Approximate values: calculated results with some random noise added.

For crystalline AgW on amorphous Al2O3 with 4.5 O/nm² between them (remark: a learned potential made the glass), approximate r2SCAN gives the unrelaxed work of separation as 2.47 J/m².
The upper bound on the migration barrier (within the (1 0 0) plane) for V_O-mediated C_O diffusion in polar orthorhombic HfO2 (doubly negative), according to approximate r2SCAN, is about 3.3 eV.
For the transition level above valence band (0/-2) for the Al_Zr-Al_Zr complex in ordered Hf0.5Zr0.5O2 (Pc, #7, ordered mixed crystal) (remark: the host may rearrange around Al_Zr–Al_Zr(0)), the approximate HSE06 value is about 1.39 eV.
The short answer is that the approximate r2SCAN migration barrier (in all three dimensions) for interstitial carbon diffusion in corundum Al2O3 (net charge +4) (remark: r2SCAN's barrier changed by +0.65 eV from the smaller supercell to the larger, so it may not be converged in the cell's size) is 4.1 eV.
Estimated binding energy (positive if they attract) (between neutral defects) for the Y_Hf-Zr_Hf complex in o-HfO2 (Pca2_1, #29) (approximate HSE06): 0.33 eV.
For a system consisting of the V_Ge-F_i complex in α-Ge, the approximate r2SCAN binding energy (positive if they attract) (v_Ge(0) + F_i(+1) → v_Ge–F_i(+1)) is about 1.20 eV.
The hole barrier from the lower sheet into the upper for 1L-PtTeSe/1L-Sb2Te3 (remark: this method failed a lab check: barrier for holes), according to approximate r2SCAN+rVV10 with HSE06 band edges, is 0.02 eV.
For V_Mo-mediated Ga_Mo diffusion in bcc Mo, the activation energy of diffusion expected from approximate r2SCAN is 4.23 eV.
Modelling the Be_Si-F_i complex in 4H-SiC (remark: the host may rearrange around Be_Si–F_i(+1); Be_Si–F_i can rearrange into a lower defect) with approximate HSE06, one finds that the transition level above valence band (+1/0) is 0.41 eV.
System: 1L-MoSTe/1L-PdSe2 (remark: this method failed a lab check: barrier for holes); functional: approximate r2SCAN+rVV10 with HSE06 band edges; hole barrier from the lower sheet into the upper: -1.04 eV.
Result for the N_C-Si_C complex in 4H-SiC (P6_3mc, #186), approximate HSE06 level, binding energy (positive if they attract) (between neutral defects): -0.08 eV.
